Estimates for ideal, clean interfaces

cubic YIr₂(110) covered by cubic Laves phase PrPt₂(110) by ML-estimated r2SCAN+rVV10 => work of separation per unit area 4.5 J/m²
fcc Al(110) covered by hexagonal PtSb(101̄1) by ML-estimated r2SCAN+rVV10 => work of separation per unit area 2.9 J/m²
tetragonal NbPd₃(112) covered by hexagonal Hf₂S(0001) by ML-estimated r2SCAN+rVV10 => work of separation per unit area 4.3 J/m²
F-43m GaAs(100) on P42/nmc HfO2(001) by ML-estimated r2SCAN+rVV10 => work of separation per unit area 0.5 J/m²
rock-salt NaI(110) covered by orthorhombic NiSi(111) by ML-estimated r2SCAN+rVV10 (remark: this method failed a lab check: work of separation) => work of separation per unit area 0.6 J/m²
I-43d Y2C3(100) on I-42d ZnSnAs2(100) by ML-estimated r2SCAN+rVV10 (remark: this method failed a lab check: work of separation) => work of separation per unit area 1.7 J/m²
δ-ZnCl₂(010) covered by orthorhombic Y₃Ge₅(001) by ML-estimated r2SCAN+rVV10 (remark: this method failed a lab check: work of separation) => work of separation per unit area 0.7 J/m²
Y(0001)/W₂C(111) (ζ-Fe2N structure) stack by ML-estimated r2SCAN+rVV10 (remark: this method has passed no lab check, and failed one on pairs that react) => interface separation energy 3.4 J/m²
scheelite-type CaZnF₄(001) covered by fcc Rh(100) by ML-estimated r2SCAN+rVV10 (remark: this method failed a lab check: work of separation) => work of separation per unit area 0.7 J/m²
Cmcm VB(010) on Fm-3m BaSe(100) by ML-estimated r2SCAN+rVV10 (remark: this method failed a lab check: work of separation) => work of separation per unit area 1.3 J/m²
zinc-blende AlSb(110) covered by monoclinic CuAl(112̄) by ML-estimated r2SCAN+rVV10 (remark: this method failed a lab check: work of separation) => work of separation per unit area 1.6 J/m²
Cmmm Ta5B6(010) on R-3m RbHoO2(10-14) by ML-estimated r2SCAN+rVV10 (remark: this method failed a lab check: work of separation) => work of separation per unit area 1.1 J/m²
orthorhombic Pb₂OClF(010) covered by orthorhombic PdSe₂(001) by ML-estimated r2SCAN+rVV10 => work of separation per unit area 0.3 J/m²
rhombohedral KLaTe₂(101̄4) covered by rhombohedral AlF₃(011̄2) by ML-estimated r2SCAN+rVV10 => work of separation per unit area 0.6 J/m²
hexagonal WC(101̄0) covered by C15 NdMg₂(100) by ML-estimated r2SCAN+rVV10 => work of separation per unit area 3.3 J/m²
tetragonal AgGaS₂(110) covered by cubic Si(110) by ML-estimated r2SCAN+rVV10 => work of separation per unit area 1.6 J/m²
Ni(111)/SrMoO₄(112) (scheelite structure) stack by ML-estimated r2SCAN+rVV10 (remark: this method failed a lab check: a work of adhesion's change between two substrates) => interface separation energy 0.9 J/m²
rhombohedral TlErS₂(0001) covered by orthorhombic Mo₂C(101) by ML-estimated r2SCAN+rVV10 (remark: this method failed a lab check: work of separation) => work of separation per unit area 1.4 J/m²
monoclinic TaAs₂(201̄) covered by WC-type ZrTe(101̄1) by ML-estimated r2SCAN+rVV10 => work of separation per unit area 2.5 J/m²
P-3m1 SrMg2N2(0001) on Fm-3m ThO2(111) by ML-estimated r2SCAN+rVV10 => work of separation per unit area 0.8 J/m²
C2/m Ni3Sn4(100) on P63/mmc Er(0001) by ML-estimated r2SCAN+rVV10 => work of separation per unit area 3.4 J/m²
CsCl-type YbPd(111) covered by hexagonal Cr₂AlC(0001) by ML-estimated r2SCAN+rVV10 => work of separation per unit area 3.4 J/m²
Pm-3m PrB6(111) on P4/mmm BaNb7O9(001) by ML-estimated r2SCAN+rVV10 => work of separation per unit area 1 J/m²
Fm-3m ScSb(100) on P63mc AlN(10-10) by ML-estimated r2SCAN+rVV10 (remark: this method failed a lab check: work of separation) => work of separation per unit area 1.5 J/m²
P312 SrGeTeO6(11-20) on R-3c NdAlO3(0001) by ML-estimated r2SCAN+rVV10 => work of separation per unit area 2.1 J/m²
rhombohedral Bi₂GeTe₄(0001) covered by CsCl-type YbIn(110) by ML-estimated r2SCAN+rVV10 (remark: this method failed a lab check: work of separation) => work of separation per unit area 1 J/m²
hexagonal Ti(101̄0) covered by cubic LaPb₃(100) by ML-estimated r2SCAN+rVV10 => work of separation per unit area 2.5 J/m²
P6422 TaSi2(0001) on C2/m NbAs2(001) by ML-estimated r2SCAN+rVV10 => work of separation per unit area 3.4 J/m²
P-3m1 AgScSe2(10-12) on R-3c Ga2O3(01-12) by ML-estimated r2SCAN+rVV10 => work of separation per unit area 1 J/m²
tetragonal Y₂BiO₂(101) covered by fcc Al(110) by ML-estimated r2SCAN+rVV10 => work of separation per unit area 1.2 J/m²
C15 YNi₂(110) covered by orthorhombic Nb₂C(100) by ML-estimated r2SCAN+rVV10 => work of separation per unit area 3.7 J/m²
I4/mmm In(001) on Pnma BaH2(001) by ML-estimated r2SCAN+rVV10 (remark: this method failed a lab check: work of separation) => work of separation per unit area 0.7 J/m²